{"formula": "K2Se3 (110) (Cmc21)/LiGa (111) (Fd-3m), coincidence cell 2", "xc": "ML-r2SCAN+rVV10", "remark": "this method failed a lab check", "work of separation [J/m²]": 0.84}
{"formula": "rhombohedral CrS2Tl", "sg": "No. 166", "case": "(0001) surface", "xc": "ML-r2SCAN+rVV10", "ionization potential [eV]": 3.73}
{"formula": "orthorhombic BaMgO5Tb2", "sg": "No. 62", "xc": "ML-DFT-HSE06", "electronic permittivity": 3.83}
{"formula": "triclinic CuO11Si3Sn2", "sg": "No. 2", "xc": "ML-DFT-r2SCAN", "remark": "without LO-TO splitting", "highest zone-center phonon [cm-1]": 1086}
{"formula": "trigonal F6O2SnZn3", "sg": "No. 164", "xc": "ML-r2SCAN+rVV10", "electron effective mass [m_e]": 0.43}
{"formula": "triclinic Bi2P10Pa2Re5", "sg": "No. 2", "case": "(001) surface", "xc": "ML-DFT-r2SCAN", "surface energy [J/m2]": 0.91}
{"formula": "orthorhombic Al2CaHfO6", "sg": "No. 26", "xc": "ML-DFT-r2SCAN", "bulk modulus [GPa]": 211}
{"formula": "Ge16Zr13.1Sr6.4O64.5 glass", "xc": "ML-r2SCAN+rVV10", "remark": "a learned potential made the glass", "Young's modulus [GPa]": 83}
{"formula": "crystalline Mo3TaN4 on amorphous SiO2", "xc": "ML-DFT-r2SCAN", "remark": "a learned potential made the glass", "unrelaxed work of separation [J/m²]": 0.95}
{"formula": "silicon-selenium glass (8 at.% Si and 92 at.% Se)", "xc": "ML-r2SCAN+rVV10", "remark": "a learned potential made the glass", "density [g/cm³]": 3.99}
{"formula": "Si34.8B3.9O33.1N28.2 glass", "xc": "ML-r2SCAN+rVV10", "remark": "a learned potential made the glass", "formation energy [eV/atom]": -1.95}
{"formula": "monoclinic NaO6RuSi2", "sg": "No. 12", "xc": "ML-r2SCAN+U", "bulk modulus [GPa]": 94}
{"formula": "monoclinic B8IMg2Os6", "sg": "No. 12", "case": "(001) surface", "xc": "ML-RPBE", "adsorption energy of H by RPBE [eV]": -0.39}
{"formula": "monoclinic OsSi16Ti15", "sg": "No. 8", "xc": "ML-DFT-r2SCAN", "bulk modulus [GPa]": 159}
{"formula": "Ba(IO3)2", "sg": "C2", "case": "(100) surface, from the bulk band edges", "xc": "ML-DFT-r2SCAN", "ionization potential [eV]": 6.92}
{"formula": "hexagonal Ca6Ni14Ta7", "sg": "No. 176", "xc": "ML-DFT-r2SCAN", "formation energy [eV/atom]": -0.16}
{"formula": "Cu (111) bonded to B-terminated MgB2 (0001)", "xc": "ML-r2SCAN+rVV10", "remark": "this method failed a lab check", "work of separation [J/m²]": 4.13}
{"formula": "monoclinic ordered Cs1.5Rb0.5PbGe", "sg": "No. 5", "case": "(310) surface, from the bulk band edges", "xc": "ML-DFT-HSE06", "ionization potential [eV]": 2.27}
{"formula": "monoclinic Y2S3 (yttrium(III) sulfide)", "sg": "No. 12", "case": "(10-1) surface, from the bulk band edges", "xc": "ML-DFT-r2SCAN", "ionization potential [eV]": 5.83}
{"formula": "cubic BePdPtZn", "sg": "No. 216", "case": "(110) surface", "xc": "ML-DFT-r2SCAN", "surface energy [J/m2]": 1.49}
{"formula": "monoclinic Li10Pb2S20Si3Zn5", "sg": "No. 7", "xc": "ML-r2SCAN+rVV10", "mean linear thermal expansion at 300 K [ppm/K]": 11.4}
{"formula": "KB6C6N12H30I", "sg": "R-3", "xc": "ML-r2SCAN+rVV10", "electron effective mass [m_e]": 0.98}
{"formula": "amorphous Ta63Nb25Si12 oxide", "xc": "ML-r2SCAN+rVV10", "remark": "a learned potential made the glass", "Young's modulus [GPa]": 80}
{"formula": "hexagonal Ca4NaOSb3", "sg": "No. 194", "xc": "ML-DFT-HSE06", "electronic permittivity": 7.68}